Estimated by a model fitted to DFT

ML-estimated HSE06 gives substitutional Ga on the Si site in the first coordination shell of N at an interstitial site in 4H-SiC in P63mc a complex binding energy with E_F at the valence band's top of 1.15 eV.
ML-HSE06 predicts that the 1NN complex of an interstitial Cu atom with an extra Mn atom between lattice sites in theta-Al2O3 in C2/m has a Fermi-level-dependent binding energy at the valence band's top of -2.35 eV.
surrogate HSE06 gives the nearest-neighbour pair of the Al_Hf substitutional defect and the Cu interstitial in ferroelectric orthorhombic HfO2 a charge-neutral pair binding energy of 5.12 eV.
surrogate HSE06 predicts that an As atom occupying a N site next to a N_i interstitial in wurtzite AlN has a reaction energy gain for As_N(0) + N_i(-3) → As_N–N_i(-3) of 0.45 eV.